Estimated by a model fitted to DFT

W_{In}-Hf_{In} in bixbyite In2O3 was studied in ML-hybrid DFT (HSE06), where its E_bind (> 0 is attractive) for (Hf_{In}–W_{In}) (q = +4) formed from Hf_{In} (q = +1) + W_{In} (q = +3) equals -0.91 eV. Migration of the S interstitial in tetragonal OSn (#129) (doubly negative) was studied in surrogate DFT (r2SCAN), where its migration barrier equals 0.41 eV. Migration of the Ti interstitial in tetragonal O2Zr (#137) (doubly positive) was studied in ML-estimated hybrid DFT (HSE06), where its migration barrier equals 2.02 eV. Cu_{i}-O_{N} in α-GaN was studied in ML-hybrid DFT (HSE06) (remark: shallow levels aren't counted), where its ε(+2/0) − E_v equals 2.37 eV. Within ML-hybrid DFT (HSE06), a vanadium interstitial defect adjacent to a N-on-O substitution in β-Ga2O3 (#12) is found to have an E_bind (> 0 is attractive) for neutral pair from neutral constituents of 2.32 eV. Within ML-hybrid DFT (HSE06), Si_{La}-Si_{La} in hexagonal La2O3 (#164) is found to have an E_bind (> 0 is attractive) for (Si_{La}–Si_{La}) (q = 0) formed from Si_{La} (q = -1) + Si_{La} (q = +1) of 0.74 eV. Within ML-predicted hybrid DFT (HSE06), Zn_{Ga}-Re_{Ga} in zinc-blende AsGa (remark: shallow levels aren't counted) is found to have an ε(0/−1) − E_v of 0.92 eV. Within estimated hybrid DFT (HSE06), P_{Si}-Al_{C} in 4H-CSi is found to have an E_bind (> 0 is attractive) for (Al_{C}–P_{Si}) (q = +1) formed from Al_{C} (q = 0) + P_{Si} (q = +1) of 0.94 eV. C migration by the vacancy mechanism in Si3N4 (P63/m) (β-phase, on N's site, paired with a vacancy of N, charge 0) was studied in estimated DFT (r2SCAN), where its migration barrier equals 4.98 eV. Nb migration by the vacancy mechanism in CaF2 (Fm-3m) (fluorite-type, on Ca's site, paired with a vacancy of Ca, charge -2) was studied in ML-estimated DFT (r2SCAN), where its migration barrier equals 2.44 eV. Vac_{Al}-Sn_{Al} in alpha-Al2O3 (#167) was studied in ML-estimated hybrid DFT (HSE06), where its E_bind (> 0 is attractive) for neutral pair from neutral constituents equals 5.61 eV. Within surrogate hybrid DFT (HSE06), C_{i}-Ag_{C} in cubic diamond (C) is found to have an E_bind (> 0 is attractive) for (Ag_{C}–C_{i}) (q = 0) formed from Ag_{C} (q = 0) + C_{i} (q = 0) of 5.13 eV. Within ML-estimated hybrid DFT (HSE06), Mn on Sn's site next to Si on Sn's site in rutile SnO2 (P42/mnm) (remark: shallow levels aren't counted) is found to have an ε(0/−1) − E_v of 2.48 eV. Li_{i}-As_{O} in rutile GeO2 was studied in estimated hybrid DFT (HSE06), where its E_bind (> 0 is attractive) for E_F at the VBM equals -1.13 eV. C on N's site next to Cl on N's site in Si2N2O (Cmc21) was studied in ML-predicted hybrid DFT (HSE06) (remark: shallow levels aren't counted), where its ε(+2/+1) − E_v equals 0.95 eV. Within ML-predicted hybrid DFT (HSE06), W_{Hf}-B_{Hf} in monoclinic HfO4Zr (#7) (long-range-ordered alloy) is found to have an E_bind (> 0 is attractive) for (B_{Hf}–W_{Hf}) (q = -4) formed from B_{Hf} (q = -1) + W_{Hf} (q = -3) of 0.06 eV. Within estimated hybrid DFT (HSE06), Vac_{In}-La_{In} in zinc-blende InP (remark: shallow levels aren't counted) is found to have an ε(−2/−3) − E_v of 1.03 eV. Within estimated hybrid DFT (HSE06), Li_{i}-C_{i} in diamond cubic Si is found to have an E_bind (> 0 is attractive) for E_F at midgap of 0.76 eV. Within ML-hybrid DFT (HSE06), Fe_{i}-Al_{i} in wurtzite AlN (#186) (remark: shallow levels aren't counted) is found to have an ε(+4/+3) − E_v of 1.77 eV. Within ML-estimated hybrid DFT (HSE06), Fe_{Hf}-Ca_{Hf} in monoclinic HfO2 is found to have an E_bind (> 0 is attractive) for neutral pair from neutral constituents of 0.72 eV. Within ML-estimated hybrid DFT (HSE06), Sr_{Zr}-Be_{Zr} in tetragonal O4SiZr (#141) (remark: shallow levels aren't counted) is found to have an ε(+1/0) − E_v of 0.44 eV. Within estimated hybrid DFT (HSE06), O_{i}-Mn_{i} in cubic O3Y2 is found to have an E_bind (> 0 is attractive) for neutral pair from neutral constituents of 3.78 eV. Within estimated hybrid DFT (HSE06), In on Ce's site next to interstitial Mn in ceria (CeO2) (Fm-3m) is found to have an E_bind (> 0 is attractive) for (In_{Ce}–Mn_{i}) (q = +1) formed from In_{Ce} (q = -1) + Mn_{i} (q = +2) of 1.11 eV. Within surrogate hybrid DFT (HSE06), Si_{Ga}-N_{As} in CuAu-I ordered As2GaIn (long-range-ordered alloy) is found to have an E_bind (> 0 is attractive) for neutral pair from neutral constituents of -0.03 eV.